ML-r2SCAN gives the zirconium gold phosphide Zr₃Au₄P₃ (Pnma, No. 62) a net magnetization of 0.000 Bohr magnetons per atom.
ML-r²SCAN+rVV10 gives PdMo7Se16 (P1) a net magnetization of 0.000 Bohr magnetons per atom.